| crystal | space group | case | theory | E_f [eV] |
|---|---|---|---|---|
| Mo₂LaCaO₈ | No. 82 | neutral oxygen-site vacancy, O-rich limit | ML-r2SCAN+U | 4.84 |